Surrogate-model predictions

Within ML-predicted r²SCAN+rVV10, hexagonal NbN (10-10) on top of marcasite-type NiSb2 (101) is found to have an interfacial work of separation of 0.89 J/m2.
Within ML-predicted r²SCAN+rVV10, Pnma Ni2Si(100) on Fdd2 Sr3As4(010) (remark: this method failed a lab check: work of separation) is found to have an interfacial work of separation of 1.73 J/m2.